Approximate values from a learned model for real and hypothetical materials

[ML-r2SCAN] Au2 La1 Pd2 in I4/mmm, palladium–gold anti-site defect pair, charge: 0: swap energy ΔE_swap for two nearby atoms = 0.28 eV
[ML-r²SCAN+rVV10] S5 Si2 Tl2 in C2/c: modulus of rigidity = 9.0 GPa
[ML-r²SCAN with HSE06's shift] Ge41Si43Te16 glass (remark: a learned potential made the glass; this method failed a lab check): estimated Tauc gap = 0.68 eV
[ML-r2SCAN] Mg6Ga5As in P2/m: estimated band gap = 0.00 eV
[ML-PBEsol+U] Ca2CoO4 in P21/c: static relative permittivity = 15.3
[ML-r²SCAN and HSE06] Al1 B1 Cs2 O8 Ti2 in I-42d: static relative permittivity = 8.8
[an ML model of a learned potential] amorphous Ti68As22La10 oxide: density (d) = 4.45 g cm⁻³
[ML-r2SCAN] Cu2 Ga3 Sc2 in Cmcm: formation energy per atom = -0.49 eV/atom
[ML-r²SCAN+rVV10] 41.8Ga2O3–22.1In2O3–36.1ZnO glass (mol%) (remark: a learned potential made the glass): mass per unit volume = 5.79 g cm⁻³
[an ML model of a dielectric-dependent hybrid+SOC] PbSnO3/LaYO3 (substrate: PbHfO3(001)) (remark: this method failed a lab check): valence-band edge of the first layer above that of the second layer = 0.57 eV
[an ML model of the study of a defect (r²SCAN, against HSE06's band edges)] ordered Sn0.75Ge0.25O2 in Immm, Mn_{Ge} defect (remark: further charges may be stable): E_form (mid-gap Fermi level, growth conditions favoring the defect) = -0.03 eV
[ML-r²SCAN+rVV10 with HSE06 band edges] single-layer WSSe (Se side down)/NbSe2 interface (remark: this method failed a lab check): electron Schottky barrier = 1.97 eV